Surrogate-model predictions

Task: estimate the ML-predicted HSE06 result for the first-neighbour pair formed by the Be-on-Sn substitution and Mo on the Sn sublattice in rutile SnO2.
Answer: energy gain upon Be_Sn(-1) + Mo_Sn(+2) → Be_Sn–Mo_Sn(+1) 1.46 eV

Q: What does ML-r2SCAN give for the interstitial Fe atom, q = +2 in cuprite Cu2O?
A: The migration barrier is 0.54 eV.

Task: estimate the ML-HSE06 result for a H interstitial beside Mg replacing a Ge atom in rutile GeO2 [P42/mnm].
Answer: defect-pair binding energy for Mg_Ge(-2) + H_i(+1) → Mg_Ge–H_i(-1) 1.28 eV

Q: What does ML-estimated HSE06 give for the Cu_Si-H_i complex in 4H-SiC (remark: shallow levels aren't counted)?
A: The position of the 0/-1 level above the VBM is 0.8 eV.

Task: estimate the ML-HSE06 result for sulfur migration by the interstitial mechanism in LiTaO3 [R3c] (rhombohedral, charge +2).
Answer: migration barrier 1.28 eV

Task: estimate the estimated HSE06 result for Ag on Ga's site next to Te on P's site in zinc-blende GaP.
Answer: binding energy (positive if they attract) (Ag_Ga(-2) + Te_P(+1) → Ag_Ga–Te_P(-1)) 0.99 eV

Task: estimate the surrogate HSE06 result for a complex of an extra Be atom between lattice sites and interstitial Fe at nearest-neighbour separation in tetragonal SrTiO3 [I4/mcm].
Answer: binding energy (positive if they attract) (Be_i(+2) + Fe_i(+1) → Be_i–Fe_i(+3)) -0.04 eV

Q: What does ML-predicted HSE06 give for H at an interstitial site with substitutional Be on the Hf site as its nearest neighbour in monoclinic HfO2 [P21/c]?
A: The binding energy (attraction positive) for Be_Hf(0) + H_i(+1) → Be_Hf–H_i(+1) is 1.01 eV.

Q: What does ML-estimated r2SCAN give for vacancy-mediated Cr diffusion in TiC [Fm-3m] (rock-salt, on Ti's site, paired with a vacancy of Ti)?
A: The migration barrier is 5.27 eV.

Task: estimate the estimated HSE06 result for the nearest-neighbour pair of P on the O sublattice and the F_i defect in alpha-quartz SiO2 [P3221] (remark: shallow levels aren't counted).
Answer: ε(+1/0) above the valence band maximum 2.87 eV

Q: What does ML-HSE06 give for a single Ta atom replacing In and one B atom in place of a host Ga atom side by side in crystalline InGaZnO4, with Ga and Zn ordered in rows?
A: The neutral binding energy is 0.17 eV.

Task: estimate the estimated HSE06 result for a single In atom replacing Zr immediately neighbouring P substituting for Zr in monoclinic ZrO2.
Answer: binding energy (positive if they attract) (In_Zr(-1) + P_Zr(+1) → In_Zr–P_Zr(0)) 0.5 eV

Task: estimate the estimated HSE06 result for a nearest-neighbor pair of interstitial Li and substitutional Nb on the Ga sublattice in zinc-blende GaAs.
Answer: binding energy, neutral complex from neutral partners 0.19 eV

Task: estimate the estimated r2SCAN result for vacancy-mediated C_N (V_N partner) in the 0 charge state in orthorhombic Si2N2O.
Answer: migration barrier 4.51 eV

Task: estimate the ML-estimated HSE06 result for the nearest-neighbour configuration of Ta at a site normally held by Ga and a vacant N site in wurtzite GaN.
Answer: complex binding energy for total charge +3 -0.95 eV

Task: estimate the ML-estimated HSE06 result for a complex of a single O interstitial and Sn at a site normally held by C at nearest-neighbour separation in cubic diamond (C) (remark: shallow levels aren't counted).
Answer: E(0/-2) − E_VBM 3.8 eV

Task: estimate the surrogate r2SCAN result for Te_O + V_O complex carrying total charge +2 in ZnO [P63mc] (wurtzite).
Answer: rate-limiting migration barrier 2.08 eV

Task: estimate the ML-predicted HSE06 result for a nearest-neighbor pair of Se on the O site and substitutional Hf on the Y sublattice in cubic Y2O3 [Ia-3] (remark: shallow levels aren't counted).
Answer: 0/-1 level, VBM-referenced 5.25 eV

Task: estimate the ML-estimated HSE06 result for the first-neighbour pair formed by a vacancy on the Ge sublattice and S on the Ge sublattice in zinc-blende SiGe [F-43m] (an ordered alloy) (remark: shallow levels aren't counted).
Answer: -1/-2 thermodynamic level (from VBM) 1 eV

Task: estimate the ML-estimated r2SCAN result for mobile interstitial S with charge -2 in MgO [Fm-3m] (rock-salt).
Answer: kinetic barrier to long-range diffusion 1.79 eV

Task: estimate the ML-predicted r2SCAN result for the interstitial Ta atom, q = +1 in Al2O3 (corundum).
Answer: hopping barrier for long-range diffusion 2.8 eV

Task: estimate the ML-HSE06 result for K on Ti's site next to interstitial Cl in rutile TiO2.
Answer: binding energy (attraction positive) for K_Ti(-3) + Cl_i(0) → K_Ti–Cl_i(-3) 0.38 eV

Q: What does ML-estimated HSE06 give for the 1NN complex of Mg occupying one Hf site with the Nb-on-Hf substitution in HfSiO4 [I41/amd]?
A: The binding energy (positive if they attract) (Mg_Hf(-2) + Nb_Hf(-1) → Mg_Hf–Nb_Hf(-3)) is -0.57 eV.

Task: estimate the ML-predicted HSE06 result for a single Si atom replacing In in the first coordination shell of the Cr interstitial in CuAu-I ordered InGaAs2 [P-4m2] (an ordered alloy).
Answer: binding energy, neutral complex from neutral partners -0.13 eV